Estimated by a model fitted to DFT

{"formula": "Ni3C(10-14) grown on Nb(110)", "xc": "estimated r2SCAN+rVV10", "ideal work of separation [J m-2]": 4.9}
{"formula": "Al(001) on top of Si-terminated Mo3Si(110) (A15 type)", "xc": "estimated r2SCAN+rVV10", "remark": "this method has passed no lab check, and failed one on pairs that react", "ideal work of separation [J m-2]": 2.45}
{"formula": "SrPd2(111) grown on NbIr3(110)", "xc": "estimated r2SCAN+rVV10", "ideal work of separation [J m-2]": 2.81}
{"formula": "V(110) grown on Sb(0001)", "xc": "estimated r2SCAN+rVV10", "ideal work of separation [J m-2]": 1.97}